Properties predicted by machine learning for real and hypothetical materials

At the ML-r2SCAN+rVV10 with HSE06 band edges level, Nb(110) on Ga2O3(11−20) (corundum structure) shows an n-type Schottky barrier height of 0.30 eV.
At the ML-r2SCAN+rVV10 with HSE06 band edges level, SrSnO₃(001) with a Rh(001) overlayer shows an n-type Schottky barrier height of 0.61 eV.
At the ML-r2SCAN+rVV10 with HSE06 band edges level, Sn(100) on CaF2(110) (fluorite structure) shows an n-type Schottky barrier height of 4.35 eV.
At the ML-r2SCAN+rVV10 with HSE06 band edges level, NaTaO₃(120) with a Fe(110) overlayer shows an n-type Schottky barrier height of 0.13 eV.